Machine-learning estimates, not calculations

Q: What does ML-predicted HSE06 give for In on Mo's site next to Li on Mo's site in bulk 2H-MoS2?
A: The binding energy (positive if they attract) (In_Mo(-2) + Li_Mo(-1) → In_Mo–Li_Mo(-3)) is 0.07 eV.

Task: estimate the estimated HSE06 result for Ga on As's site next to interstitial Ni in zinc-blende GaAs.
Answer: binding energy for all-neutral constituents 1.06 eV

Q: What does ML-estimated HSE give for a defect pair of silicon substituting for yttrium and an interstitial vanadium atom in bixbyite Y2O3?
A: The pairing energy (neutral pair from neutral constituents, energy cost of separating the pair) is 2.27 eV.

Task: estimate the ML-predicted HSE06 result for a nearest-neighbor pair of a W_Zr substitution and a F_O substitution in monoclinic ZrO2 (P21/c).
Answer: binding energy (positive if they attract) (between neutral defects) 0.59 eV

Q: What does estimated HSE06 give for hafnium replacing a gallium atom next to a Be_i interstitial in wurtzite GaN?
A: The binding energy (positive if they attract) (Hf_Ga(+1) + Be_i(+2) + 2 e⁻ → Hf_Ga–Be_i(+1)) is -0.18 eV.

Task: estimate the estimated HSE06 result for the F vacancy next to a Be_i interstitial in CaF2 (Fm-3m).
Answer: complex binding energy, v_F(+1) + Be_i(+2) → v_F–Be_i(+3) -0.92 eV

Task: estimate the ML-HSE06 result for the O monovacancy immediately neighbouring the Sb-on-Sc substitution in bixbyite Sc2O3.
Answer: binding energy of the pair in charge state +4 -1.07 eV

Q: What does estimated HSE06 give for La on Ga's site next to W on Ga's site in beta-Ga2O3 (C2/m)?
A: The binding energy of the pair in charge state +2 is 0.08 eV.

Q: What does ML-predicted HSE06 give for the nearest-neighbour configuration of Al at a site normally held by La and one Si atom in place of a host O atom in A-type La2O3?
A: The binding energy for Al_La(0) + Si_O(+2) → Al_La–Si_O(+2) is 1.73 eV.

Task: estimate the estimated HSE06 result for a single O vacancy next to an extra Mn atom between lattice sites in ferroelectric orthorhombic HfO2.
Answer: binding energy of the +4 complex -0.15 eV

Task: estimate the estimated HSE06 result for Pd at a site normally held by Si paired with one Ga atom in place of a host Si atom at nearest-neighbour distance in silicon.
Answer: fixed-charge binding energy (q = +1) 1.2 eV

Q: What does surrogate HSE06 give for a single Ga atom replacing Al directly beside a single Cl interstitial in wurtzite AlN (P63mc)?
A: The binding energy (positive if they attract) (Ga_Al(0) + Cl_i(+1) → Ga_Al–Cl_i(+1)) is 0.12 eV.

Q: What does surrogate HSE06 give for As on Si's site next to interstitial Li in low quartz (SiO2)?
A: The binding energy (positive if they attract) (As_Si(+1) + Li_i(+1) → As_Si–Li_i(+2)) is -1.31 eV.

Q: What does ML-estimated HSE06 give for the Mn_Ti substitutional defect adjacent to a single As atom replacing O in rutile TiO2?
A: The binding energy in the neutral charge state is 0.84 eV.

Q: What does surrogate HSE06 give for a complex of substitutional Ge on the In sublattice and Si in place of one Ga atom in InGaZnO4 (P2/m) (an ordered alloy)?
A: The equilibrium binding energy at mid-gap is -0.28 eV.

Q: What does ML-estimated HSE06 give for Sn at a site normally held by Si directly beside Cd substituting for Si in β-Si3N4?
A: The pair binding energy for a Fermi level at the conduction band's bottom is -1.47 eV.